ML-r2SCAN+rVV10 with HSE06 band edges predicts that orthorhombic Ba$_5$Sb$_4$(100) covered by orthorhombic Ag$_3$Sn(001) (remark: this method failed a lab check) has a φ$_{Bn}$ of 0.3 eV.
ML-r2SCAN+rVV10 with HSE06 band edges predicts that matlockite-type CaHBr(001) covered by hexagonal Mn$_5$Ge$_3$(10-10), lattice match 2 (remark: this method failed a lab check) has a φ$_{Bn}$ of 1.7 eV.
ML-r2SCAN+rVV10 with HSE06 band edges gives cubic MgAl$_2$O$_4$(110) covered by tetragonal MnPd(101) (remark: this method failed a lab check) a φ$_{Bn}$ of 3.4 eV.
ML-r2SCAN+rVV10 with HSE06 band edges predicts that monoclinic Ga$_2$O$_3$(100) covered by cubic LuPd(111) (remark: this method failed a lab check) has a φ$_{Bn}$ of 0.0 eV.
ML-r2SCAN+rVV10 with HSE06 band edges predicts that bixbyite Gd$_2$O$_3$(110) covered by hexagonal MoC(10-11) (remark: this method failed a lab check; 4f levels left out) has a φ$_{Bn}$ of 1.5 eV.
ML-r2SCAN+rVV10 with HSE06 band edges predicts that monoclinic HgCdO$_2$(100) covered by cubic TiC(100) (remark: this method failed a lab check) has a φ$_{Bn}$ of 0.1 eV.
ML-r2SCAN+rVV10 with HSE06 band edges gives P6/mmm NbAu2(11-20) on Fm-3m K2Te(110) (remark: this method failed a lab check) a φ$_{Bn}$ of 0.7 eV.
ML-r2SCAN+rVV10 with HSE06 band edges predicts that orthorhombic GeAsSe(001) covered by cubic NdB$_6$(111) (remark: this method failed a lab check; 4f levels left out) has a φ$_{Bn}$ of 0.6 eV.
ML-r2SCAN+rVV10 with HSE06 band edges predicts that Rb$_2$BaS$_2$(0001) [P-3m1] covered by cubic Mo$_3$Si(100) (remark: this method failed a lab check) has a φ$_{Bn}$ of 1.3 eV.
ML-r2SCAN+rVV10 with HSE06 band edges gives Fm-3m ScSe(100) on I-42m Cu2CdGeTe4(001) (remark: this method failed a lab check) a φ$_{Bn}$ of 0.1 eV.
ML-r2SCAN+rVV10 with HSE06 band edges predicts that P4/mmm MnPd(001) on R-3m AgInO2(01-12) (remark: this method failed a lab check) has a φ$_{Bn}$ of -0.2 eV.
ML-r2SCAN+rVV10 with HSE06 band edges predicts that P-62m TaN(10-10) on R-3m KTbS2(10-14) (remark: this method failed a lab check; 4f levels left out) has a φ$_{Bn}$ of 0.6 eV.